| Formula | Symmetry | Method | Remark | Spin polarisation of current [%] |
|---|---|---|---|---|
| Hf4Ru3Al | I4/mmm | ML-r2SCAN | - | 12 |
| tetragonal intermetallic Fe2RhPd9 | No. 123 | ML-r2SCAN | - | 53 |
| orthorhombic calcium ruthenium sulfide Ca5Ru2S2 | No. 21 | ML-r2SCAN+rVV10 | - | -5 |
| orthorhombic YV2In5Ga3Mo2 | No. 65 | ML-r2SCAN | - | -2 |
| Cu2CrNi | Fm-3m | ML-r2SCAN | - | 8 |
| tetragonal intermetallic Y5Sc4Ni4 | No. 87 | ML-r2SCAN | - | 4 |
| orthorhombic intermetallic Ni2Ir | No. 62 | ML-r2SCAN | - | 16 |
| orthorhombic intermetallic MgNb8In3Ru12 | No. 63 | ML-r2SCAN | - | 13 |
| trigonal CaTaAl4FeCuRh | No. 164 | ML-r2SCAN | - | 17 |
| tetragonal intermetallic Mg5Ga4Cu4 | No. 87 | ML-r2SCAN | - | 22 |
| Cu5MoRh2 | Amm2 | ML-r2SCAN | - | 5 |
| trigonal molybdenum chromium nickel carbide Mo3CrNi2C2 | No. 156 | ML-r2SCAN | - | -6 |
| tetragonal intermetallic Dy2RuCd2 | No. 139 | ML-r2SCAN | 4f moments left out | 7 |
| CaCo2Se2 | I4/mmm | ML-r2SCAN | - | 24 |
| cubic Ca18Ni18Rh4N2O3 | No. 225 | ML-r2SCAN | - | 7 |
| orthorhombic europium silver silicide EuAgSi4 | No. 55 | ML-r2SCAN | - | -15 |